Rough figures, taken from calculations and perturbed at random

1. Ge (germanium) (Fd-3m, No. 227), V_Ge-mediated As_Ge diffusion, diamond-cubic, 2- charge state, unpaired electrons: 1: approximate HSE (remark: At the lowest form or the saddle a carrier is only weakly bound, and spreads over much of the supercell; The program warned of excitonic_instability at the lowest form or on the highest hop, so an electronic state may not be the lowest) ΔEm for 3D migration 0.64 eV
2. SnO (tin monoxide) (P4/nmm, No. 129), V_O-mediated N_O diffusion, tetragonal, 1+ charge state: approximate r²SCAN ΔEm for migration in the (0 0 1) plane 1.2 eV
3. LaAlO3 (lanthanum aluminate) (R-3c, No. 167), interstitial Ta diffusion, rhombohedral, 5+ charge state: approximate HSE (remark: In r2SCAN a form with the displaced host atom further from the guest, or the host further rearranged, lies up to 0.7 eV below the lowest compact form) ΔEm for 3D migration 4.07 eV
4. GeO2 (germanium dioxide) (P42/mnm, No. 136), V_Ge-mediated In_Ge diffusion, rutile, 5- charge state: approximate r²SCAN (remark: The guest and the vacancy have formal charges of one sign, so they may repel, and be kept together only by the definition) migration barrier along [1 -1 0] 2.46 eV